# Properties predicted by machine learning (not simulated directly)

Compound & Space group & Case & Functional & Remark & Result \\
\hline
Al0.375Ga0.625As0.875P0.125/In0.3125Ga0.6875As (substrate: InP(001)) & - & - & ML-HSE06+SOC & this method failed a lab check & conduction-band edge of In0.3125Ga0.6875As above that of Al0.375Ga0.625As0.875P0.125 -0.59 eV \\
amorphous SiO2/HfO2 with an oxide layer of Ga, at 10.9×10¹⁴ cations/cm² & - & - & ML-DFT (r2SCAN) & a learned potential made the glass; this method failed a lab check; the HfO2 is largely crystalline & threshold-voltage change (ΔVTH) 0.134 V \\
I4/mmm CaO2(001) on R-3m MgCN2(11-20), fit 3 & - & - & ML-r²SCAN+rVV10 & this method failed a lab check & work of separation (WoS) 0.58 J/m2 \\
InPd5Mg6 & Immm, orthorhombic & - & ML-DFT (r2SCAN) & - & plasma energy 6.44 eV \\
PdBi2/ML BiOBr contact & - & - & ML-r²SCAN+rVV10 & - & ideal work of separation (unrelaxed) 0.28 J/m2 \\
TiAsRhSe6 & P4/mbm, tetragonal & - & ML-r²SCAN+rVV10 & - & plasma energy 2.20 eV \\
TiCdNa2Se4 & Pc, monoclinic & - & ML-hybrid DFT (HSE06) & - & predicted bandgap 2.63 eV \\
AlCoGeO5 (101) surface & P-1, triclinic & from the bulk band edges & ML-DFT (r2SCAN) & - & ionisation energy 7.29 eV \\
Fm-3m NiSi2(110) on Fm-3m Al(110), fit 3 & - & - & ML-r²SCAN+rVV10 & this method failed a lab check & work of separation (WoS) 2.04 J/m2 \\
Ta3YN4 & Pm-3m, cubic & - & ML-DFT (PBEsol) & - & bulk modulus K 304 GPa \\
amorphous silicon magnesium oxynitride (Si0.93Mg0.07O1.38N0.367) & - & - & an ML model of a learned potential & - & dens. 2.46 g/cm3 \\
InAs/Hg0.375Mg0.625Se (substrate: InP(001)) & - & - & ML-HSE06+SOC & this method failed a lab check & valence-band edge of InAs above that of Hg0.375Mg0.625Se 1.03 eV \\
SmOF & Pnma & (201) surface, from the bulk band edges & ML-DFT (r2SCAN) & 4f levels left out & ionisation energy 6.43 eV \\
ZnYPO & R-3m, rhombohedral & Mg substitutional on Y, under the most favorable growth conditions for the defect & ML-r²SCAN with HSE06 band edges & further charges may be stable & formation energy (EF = Eg/2) 0.56 eV \\
Ga2Ni2Ge2O9 & P-3c1, trigonal & - & ML-r²SCAN+U & - & formation energy from the elements -1.80 eV per atom \\
BaHf0.75Ge0.25O3/Ba0.5Ca0.5SnO3 on LaScO3(001) & - & - & an ML model of a dielectric-dependent hybrid+SOC & this method failed a lab check & conduction-band edge of Ba0.5Ca0.5SnO3 above that of BaHf0.75Ge0.25O3 -2.32 eV \\
PdGe/GaP (001) metal-semiconductor junction & - & - & ML-DFT (r2SCAN) & - & specific interfacial energy 0.96 J/m2 \\
Sb2S3O12 & P2_1/c, monoclinic & Si substitutional on Sb & ML-r²SCAN with HSE06 band edges & further charges may be stable & (0/1−) charge transition level above the VBM 2.98 eV \\
La(111) on LaInO3(100) (orthorhombic perovskite structure) & - & - & ML-r²SCAN+rVV10 with HSE06 band edges & - & electron barrier height 0.60 eV \\
GaBe2Ta3C & F-43m, cubic & - & ML-DFT (r2SCAN) & - & plasma energy 1.91 eV \\
amorphous Se0.41Si0.24Te0.22As0.13 & - & - & ML-r²SCAN+rVV10 & a learned potential made the glass & energy of formation -0.18 eV per atom \\
Bi2Ba3 & I-42d, tetragonal & at 300 kelvin & ML-r²SCAN+rVV10 & - & isotopically pure lattice thermal conductivity 0.73 W/m·K \\
U3MgNa2K2O12 & P-1, triclinic & - & ML-DFT (r2SCAN) & - & predicted bandgap 2.11 eV \\
Co2SrF6 (100) surface & Fm-3m, cubic & - & ML-DFT (r2SCAN) & - & specific surface energy 0.53 J/m2 \\
Al0.125Ga0.875As0.5625Sb0.4375/In0.625Al0.375As (substrate: InP(110)) & - & - & ML-HSE06+SOC & this method failed a lab check & valence-band edge of Al0.125Ga0.875As0.5625Sb0.4375 above that of In0.625Al0.375As 0.46 eV \\
IrSn on AlN(000-1) & - & - & ML-DFT (r2SCAN) & - & specific interfacial energy 2.15 J/m2 \\
amorphous S78Ta14La8 oxynitride with 39% N & - & - & ML-DFT (r2SCAN) & a learned potential made the glass & ΔEf -1.65 eV per atom \\
SnPtPd2 & F-43m, cubic & - & ML-DFT (r2SCAN) & - & predicted bandgap 0.00 eV \\
amorphous Se0.61Ge0.24Sn0.15 & - & - & ML-r²SCAN+rVV10 & a learned potential made the glass & elastic modulus 20.7 GPa \\
In0.4375Ga0.5625P0.875Sb0.125/Al0.3125Ga0.6875P (substrate: Si0.4375Ge0.5625(001)) & - & - & ML-HSE06+SOC & this method failed a lab check & conduction-band edge of Al0.3125Ga0.6875P above that of In0.4375Ga0.5625P0.875Sb0.125 -0.17 eV \\
Ga8Al9Mn2Ta26Y13 & Im-3m, cubic & - & ML-DFT (r2SCAN) & - & predicted bandgap 0.00 eV \\
Ba2CuGa3 & Fmmm & - & ML-r²SCAN+rVV10 & - & plasma energy 3.13 eV \\